# A fitted model's guesses

1. tetragonal CrCuRuS2O4 (space group No. 99): ML-r²SCAN formation energy -1.13 eV per atom
2. zinc oxide (0001)B/Ba4Ta2O9(10-10): ML-r2SCAN+rVV10 with HSE06 band edges valence offset (film less substrate) -0.01 eV
3. CaSnO3/Ba0.5Ca0.5Zr0.75Ge0.25O3 on SrTiO3(001): an ML model of a dielectric-dependent hybrid + spin-orbit coupling (remark: this method failed a lab check) hole barrier from the first layer into the second -0.42 eV
4. rhombohedral NdCr19O48 (space group No. 146): ML-r2SCAN+U bulk modulus 32.3 GPa
5. amorphous Si0.57Al0.27La0.16O1.13N0.44: ML-r2SCAN+rVV10 (remark: a learned potential made the glass) formation energy -2.60 eV/atom
6. amorphous Si50Ta30Y20 oxynitride with 25% N: ML-r²SCAN (remark: a learned potential made the glass) formation energy -2.57 eV/atom
7. tetragonal Ta4AlP(332) slab (space group No. 124): ML-RPBE adsorption energy of O by RPBE -2.40 eV
8. platinum silicide (100)/actinium bromide (10-10) interface: ML-r2SCAN+rVV10 with HSE06 band edges (remark: this method failed a lab check) electron barrier 2.13 eV
9. amorphous Ge45Se36Mg19: ML-r2SCAN+rVV10 (remark: a learned potential made the glass) Young's modulus 50.0 GPa
10. C15H15ClN2O3 (space group P-1): ML-r2SCAN+rVV10 predicted band gap 2.64 eV
11. Pb0.5Ba0.5ZrO3/SrTi0.75Sn0.25O3 heterojunction on a (001) BaTiO3 substrate: an ML model of a dielectric-dependent hybrid + spin-orbit coupling (remark: this method failed a lab check) hole barrier from the first layer into the second 0.62 eV
12. C6H8N2O2 (space group Pbcn): ML-r²SCAN bulk modulus 15.2 GPa